{"formula": "Ac₃MgTi₃B₄O₁₃", "sg": "P2₁/c", "xc": "ML-r²SCAN+rVV10", "remark": "without LO-TO splitting", "highest phonon wavenumber at q = 0 (without LO–TO splitting) [cm^-1]": 1249}
{"formula": "RbNa₂BN₂", "sg": "P1", "xc": "ML-r2SCAN meta-GGA", "remark": "without LO-TO splitting", "highest phonon wavenumber at q = 0 (without LO–TO splitting) [cm^-1]": 1743}